A fitted model's guesses for known or invented materials (not first-principles results)

Compound  Space group  Case  Method  Remark  Result
Li-doped W at 600 K  -  -  ML-r2SCAN  -  free energy of solute segregation to grain boundaries -0.8 eV
amorphous As23Si12Se52Te13  -  -  an ML model of a learned potential  -  mass density (ρ) 4.0 g/cc
pentatantalum trisilicide/Cd₂SeTe(001) Schottky contact  -  -  ML-r2SCAN with HSE06 band edges  this method failed a lab check  n-type Schottky barrier height 0.0 eV
KBaYWO₆  P4₂/mmc, #131  K and Ba on each other's sites, charge: 0  ML-r2SCAN  -  total energy change on exchanging the positions of two nearby atoms 0.8 eV
P6₃/mcm pentatitanium trisilicide (101̄0)/Pn3̄m cuprous oxide (110) Schottky contact  -  -  ML-r2SCAN+rVV10 with HSE06 band edges  this method failed a lab check  n-type Schottky barrier height 0.6 eV
Pb₃CdFe₄O₁₄  R3̄m, #166  -  ML-r2SCAN+U  -  predicted VBM–CBM gap 0.0 eV
amorphous 45.7Ta₂O₅-42.5SiO₂-11.8La₂O₃ (mol%)  -  -  ML-r2SCAN  a learned potential made the glass  static dielectric constant 14
ZnSn₂Sb₂  R3̄m, #166  -  ML-r2SCAN+rVV10  -  G-modulus 23 GPa
amorphous 63.1Al₂O₃-11.7Lu₂O₃-19.8MgO-5.4La₂O₃ (mol%)  -  -  ML-r2SCAN  a learned potential made the glass  static dielectric constant 10
tungsten(110)/strontium oxide (001) interface  -  -  ML-r2SCAN+rVV10  this method failed a lab check  separation work 1.2 J m-2
Ccce AuSn₄(010)/C222₁ barium metaniobate (021) Schottky contact  -  -  ML-r2SCAN+rVV10 with HSE06 band edges  this method failed a lab check  n-type Schottky barrier height 0.4 eV
Zn₂BiMnO₆(100) slab  P2₁/c, #14  -  ML-r2SCAN  -  surface energy γ 0.7 J m-2
La₄NiAg(100) slab  P2₁/m, #11  -  ML-RPBE  -  H adsorption energy (RPBE) -0.7 eV
NaBeP  Pc, #7  -  ML-r2SCAN  -  κL (avg., isotopically pure, 300 K, r2SCAN-BTE) 6 W m-1 K-1
LaFe₂Sn₂  C2/m, #12  -  ML-r2SCAN  -  ωp 2.5 eV
Li₃InTe₃  Cmc2₁, #36  -  ML-r2SCAN+rVV10  -  predicted VBM–CBM gap 2.0 eV